Machine-learning estimates for possibly hypothetical materials:

Task: estimate the ML-r2SCAN+D3 result for amorphous arsenic-tellurium-sulfur (48 at.% As, 37 at.% Te and 15 at.% S) (remark: a learned potential made the glass).
Answer: energy of formation (E_form) 0.08 eV atom⁻¹

Q: What does ML-r2SCAN give for amorphous Si59Y34Sc7 oxynitride with 34% N (remark: a learned potential made the glass)?
A: The energy of formation (E_form) is -2.60 eV atom⁻¹.